compound, space group, theory, result
Sr₄NdAg₂, No. 166, ML-r2SCAN, absorption of a small sphere in water (700 to 1350 nm) 7.74 μm²/μm³
GdAlS₂O₆, No. 146, ML-r2SCAN+U, estimated least direct gap slope with log volume -4.03 eV
CaTa₃S₆, No. 193, ML-r2SCAN, zero point energy 44.5 meV/atom
Zr₂PTe₂, No. 164, ML-r2SCAN+rVV10, elastic constant (C11) 129 GPa